Estimates for ideal, clean interfaces

crystal; theory; remark; W_sep [J/m²]
Cu6Sn5(001) [C2/c] covered by W2B(101) [I4/mcm]; ML-predicted r2SCAN+rVV10; -; 3.56
Li(110)/Y-terminated YB2(11−21) stack; ML-predicted r2SCAN+rVV10; this method has passed no lab check, and failed one on pairs that react; 1.35
Al(001)/Ta2B(101) stack; ML-predicted r2SCAN+rVV10; this method has passed no lab check, and failed one on pairs that react; 4.05
Ir(001)/B-terminated NbB2(0001) stack; ML-predicted r2SCAN+rVV10; this method has passed no lab check, and failed one on pairs that react; 5.16
Ba4Sb2O(101) [I4/mmm] covered by CdAs2(100) [I4_122]; ML-predicted r2SCAN+rVV10; -; 1.02
P42/n Zr3Si(100) on F-43m GaAs(100); ML-predicted r2SCAN+rVV10; this method failed a lab check: work of separation; 3.21
NbSi2(10-11) [P6_222] covered by ZrC(100) [Fm-3m]; ML-predicted r2SCAN+rVV10; -; 2.55
CuPd(110)/Mo-terminated SrMoO3(001) stack; ML-predicted r2SCAN+rVV10; this method has passed no lab check, and failed one on pairs that react; 2